| Compound | Space group | Functional | Phonon free energy at 600 K [meV atom⁻¹] |
|---|---|---|---|
| C22H40N2O4 | P-1, No. 2 | ML-r²SCAN | 141 |